Estimates from a network trained on simulations (not calculations)

Formula & Symmetry & Functional & Remark & Predicted VBM–CBM gap [eV] \\
\hline
Al$_{2}$S$_{4}$Te$_{3}$W$_{2}$ & P6$_{1}$ & ML-HSE & - & 1.29 \\
Cs$_{2}$MnSiTe$_{4}$ & I$\bar{4}$2m & ML-HSE & - & 2.07 \\
Ac2Sn2O7 & Imma & ML-G0W0 with spin-orbit coupling & - & 4.29 \\
orthorhombic Be1 Hg1 Te2 & No. 33 & ML-G0W0 with spin-orbit coupling & - & 1.84 \\
Ni3Fe8Ge & R3m & ML-HSE & - & 0.00 \\
Ag2LiAsO4 & P1 & ML-HSE & - & 2.13 \\
CuRb$_{2}$TaTe$_{4}$ & C2 & ML-HSE & - & 1.87 \\
ordered Zr$_{0.5}$Ti$_{1.5}$S$_{3}$ & R$\bar{3}$ & ML-HSE & - & 0.05 \\
Mg11P4 & F-43m & ML-HSE & - & 0.00 \\
LiN$_{2}$O$_{2}$PRa$_{2}$ & Cmc2$_{1}$ & ML-HSE & - & 3.50 \\
K$_{5}$O$_{5}$Tc & C2/m & ML-HSE & - & 1.66 \\
C$_{6}$H$_{2}$N$_{2}$S$_{2}$ & P$\bar{1}$ & ML-HSE & - & 2.68 \\
SiTaTe$_{4}$V$_{3}$ & Ama2 & ML-HSE & - & 0.16 \\
Bi$_{3}$Cs$_{2}$LaS$_{7}$ & C2/c & ML-HSE & - & 2.33 \\
AlInSe$_{6}$Si$_{5}$Te$_{2}$ & R3m & ML-HSE & - & 1.24 \\
LaO$_{16}$Sm$_{3}$V$_{4}$ & C222 & ML-HSE & 4f levels left out & 4.60 \\
Au$_{4}$O$_{18}$Pb$_{3}$S$_{4}$ & R$\bar{3}$m & ML-GW (G₀W₀@r2SCAN) & - & 4.36 \\
Ca$_{4}$Sb$_{2}$Te & I$\bar{4}$2d & ML-G0W0 with spin-orbit coupling & - & 2.05 \\
AsCeNZn & R$\bar{3}$m & ML-HSE & - & 0.93 \\
F$_{8}$InNa$_{2}$Pu & Pmmm & ML-HSE & - & 2.81 \\
Cu4Ni2Sn3Se10 & Pnn2 & ML-HSE & - & 0.67 \\
CuHg$_{2}$Se$_{4}$Sn & I$\bar{4}$ & ML-HSE & - & 0.00 \\
F$_{15}$FeRb$_{5}$Ti$_{2}$ & P2$_{1}$ & ML-HSE & - & 2.77 \\
Ba8IrAs3Br4 & R-3m & ML-HSE & - & 2.13 \\